Machine-learning estimates, not calculations

Q: What does surrogate HSE06 give for interstitial N next to a Sc-for-Hf substitution in m-HfO₂?
A: The binding energy (positive if they attract) (Sc_Hf(-1) + N_i(-3) → Sc_Hf–N_i(-4)) is -0.44 eV.

Task: estimate the ML-estimated HSE06 result for a Sn-for-In substitution next to a Ba-for-In substitution in GaInO₄Zn [P2/m] (chemically ordered alloy).
Answer: binding energy (positive if they attract) (Fermi level at mid-gap) 0.43 eV

Task: estimate the ML-estimated HSE06 result for interstitial Li next to a vacancy on the O sublattice in baddeleyite (O₂Zr).
Answer: binding energy (positive if they attract) (between neutral defects) 1.15 eV

Task: estimate the ML-estimated HSE06 result for interstitial Na next to a Re-for-Si substitution in low quartz (O₂Si).
Answer: binding energy (positive if they attract) (Re_Si(-1) + Na_i(+1) → Re_Si–Na_i(0)) 1.8 eV

Q: What does ML-estimated HSE06 give for Zr on Y's site next to interstitial Li in cubic Y2O3 [Ia-3]?
A: The binding energy (positive if they attract) (Zr_Y(+1) + Li_i(+1) → Zr_Y–Li_i(+2)) is -0.1 eV.

Q: What does surrogate HSE06 give for interstitial C next to a N-for-P substitution in cubic GaP?
A: The binding energy (positive if they attract) (between neutral defects) is 1.29 eV.

Q: What does estimated HSE06 give for interstitial Li next to a K-for-Ti substitution in tetragonal O₃SrTi [I4/mcm]?
A: The binding energy (positive if they attract) (K_Ti(+1) + Li_i(+1) → K_Ti–Li_i(+2)) is 0.14 eV.

Task: estimate the estimated HSE06 result for a P-for-As substitution next to a C-for-Ga substitution in CuAu-I ordered As₂GaIn (chemically ordered alloy).
Answer: binding energy (positive if they attract) (C_Ga(+1) + P_As(0) → C_Ga–P_As(+1)) 0.07 eV